Machine-learning estimates for materials that may not exist (not calculations):

ML-r2SCAN predicts that ScAgAl$_{2}$ (space group P4/mmm, No. 123) has an estimated band gap of 0.00 eV.

ML-HSE06 + SOC predicts that the CdSe/InAs$_{1-x}$P$_{x}$ (x = 0.6875) heterojunction, pseudomorphic on CdS$_{0.75}$Te$_{0.25}$(001) (remark: this method failed a lab check) has a hole barrier from the first layer into the second of -0.51 eV.

ML-r2SCAN+U gives CrGd$_{2}$O$_{4}$ (space group I4/mmm, No. 139) an energy of formation of -3.19 eV/atom.

ML-HSE06 on a learned potential's paths gives diffusion of interstitial S in NiTiSnS$_{3}$ (space group P2$_{1}$/m, No. 11) (path: the easiest) a migration barrier of 0.65 eV.